Predictions of a model fitted to DFT.

Mg4V2O9 (P-3c1) was studied in ML-r2SCAN meta-GGA, where its clamped-ion dielectric permittivity ε(∞) equals 4.62.
Within ML-HSE06 hybrid DFT, RbBiOP4H (P-1, No. 2) is found to have a clamped-ion dielectric permittivity ε(∞) of 6.15.
BiCrGeO6 (P4_2nm, No. 102) was studied in ML-HSE06 hybrid DFT, where its clamped-ion dielectric permittivity ε(∞) equals 5.09.
Within ML-r2SCAN meta-GGA, Mg5Ti4O13 (Cmc2_1, No. 36) is found to have an optical dielectric constant calculated with r2SCAN of 4.51.